Properties predicted by machine learning for possibly hypothetical materials (not first-principles results).

Calculations on Mn in Ag at 500 K with ML-r²SCAN yield a free energy of segregation to grain boundaries of -0.01 eV.

With ML-r²SCAN, we obtain for C2Ga2MnNb3 (P3m1) an energy of formation of -0.47 eV per atom.

With ML-r2SCAN+rVV10, we obtain for As6In2MgMo3 (R3m) an energy of formation of -0.27 eV per atom.

With ML-r2SCAN+rVV10 with HSE06 band edges, we obtain for CdS (110) [F-43m] covered by TaB (111) [Cmcm] (remark: this method failed a lab check) an electron barrier of -0.04 eV.